Properties predicted by machine learning for known or invented materials:

We ran ML-r2SCAN with HSE06's shift on melt-quenched amorphous Si<sub>0.48</sub>B<sub>0.28</sub>Al<sub>0.24</sub>O<sub>1.74</sub> (remark: a learned potential made the glass; this method failed a lab check) and found that its predicted E<sub>g</sub> (Tauc) is 7.1 eV.

We ran ML-r2SCAN with HSE06's shift on melt-quenched amorphous aluminum boron magnesium tungsten oxynitride (B/(Al+B+Mg+W) = 0.27, Mg/(Al+B+Mg+W) = 0.12, W/(Al+B+Mg+W) = 0.07, N/(N+O) = 0.6) (remark: a learned potential made the glass; this method failed a lab check) and found that its predicted E<sub>g</sub> (Tauc) is 3.9 eV.

We ran ML-r2SCAN with HSE06's shift on melt-quenched amorphous Ge<sub>0.31</sub>Te<sub>0.19</sub>S<sub>0.5</sub> (remark: a learned potential made the glass; this method failed a lab check) and found that its predicted E<sub>g</sub> (Tauc) is 1.3 eV.

When melt-quenched amorphous Sn<sub>0.68</sub>Mg<sub>0.32</sub>O<sub>1.68</sub> is calculated with ML-r2SCAN with HSE06's shift (remark: a learned potential made the glass; this method failed a lab check), the predicted E<sub>g</sub> (Tauc) is 2.6 eV.

We ran ML-r2SCAN with HSE06's shift on melt-quenched amorphous Ge<sub>0.13</sub>As<sub>0.05</sub>Te<sub>0.21</sub>Se<sub>0.61</sub> (remark: a learned potential made the glass; this method failed a lab check) and found that its predicted E<sub>g</sub> (Tauc) is 1.2 eV.

When melt-quenched amorphous Ta<sub>0.85</sub>Hf<sub>0.15</sub>O<sub>2.43</sub> is calculated with ML-r2SCAN with HSE06's shift (remark: a learned potential made the glass; this method failed a lab check), the predicted E<sub>g</sub> (Tauc) is 4.7 eV.

When melt-quenched amorphous Ge<sub>0.07</sub>Sb<sub>0.41</sub>Te<sub>0.52</sub> is calculated with ML-r2SCAN with HSE06's shift (remark: a learned potential made the glass; this method failed a lab check), the predicted E<sub>g</sub> (Tauc) is 0.6 eV.

When melt-quenched amorphous Ta<sub>0.55</sub>Si<sub>0.28</sub>Ti<sub>0.09</sub>Ga<sub>0.08</sub>O<sub>2.23</sub> is calculated with ML-r2SCAN with HSE06's shift (remark: a learned potential made the glass; this method failed a lab check), the predicted E<sub>g</sub> (Tauc) is 4.7 eV.

When amorphous As27Te45Se28 is calculated with ML-r2SCAN with HSE06's shift (remark: a learned potential made the glass; this method failed a lab check), the predicted E<sub>g</sub> (Tauc) is 0.8 eV.

When melt-quenched amorphous Si<sub>0.73</sub>Y<sub>0.27</sub>O<sub>1.87</sub> is calculated with ML-r2SCAN with HSE06's shift (remark: a learned potential made the glass; this method failed a lab check), the predicted E<sub>g</sub> (Tauc) is 6.6 eV.

When melt-quenched amorphous Zr<sub>0.37</sub>Ga<sub>0.05</sub>Se<sub>0.58</sub> is calculated with ML-r2SCAN with HSE06's shift (remark: a learned potential made the glass; this method failed a lab check), the predicted E<sub>g</sub> (Tauc) is 2.1 eV.

We ran ML-r2SCAN with HSE06's shift on amorphous Si54Al22Ca12Nb12 oxide (remark: a learned potential made the glass; this method failed a lab check) and found that its predicted E<sub>g</sub> (Tauc) is 4.9 eV.

When melt-quenched amorphous silicon boron oxynitride (B/(Si+B) = 0.17, N/(N+O) = 0.35) is calculated with ML-r2SCAN with HSE06's shift (remark: a learned potential made the glass; this method failed a lab check), the predicted E<sub>g</sub> (Tauc) is 5.4 eV.

We ran ML-r2SCAN with HSE06's shift on amorphous Si58B36Nb6 oxide (remark: a learned potential made the glass; this method failed a lab check) and found that its predicted E<sub>g</sub> (Tauc) is 5.4 eV.

We ran ML-r2SCAN with HSE06's shift on melt-quenched amorphous In<sub>0.35</sub>As<sub>0.44</sub>Te<sub>0.03</sub>Se<sub>0.18</sub> (remark: a learned potential made the glass; this method failed a lab check) and found that its predicted E<sub>g</sub> (Tauc) is 0.7 eV.

When amorphous tantalum hafnium zirconium oxide (Ta₀.₅₇Hf₀.₂₆Zr₀.₁₇O₂.₂₈₅) is calculated with ML-r2SCAN with HSE06's shift (remark: a learned potential made the glass; this method failed a lab check), the predicted E<sub>g</sub> (Tauc) is 4.8 eV.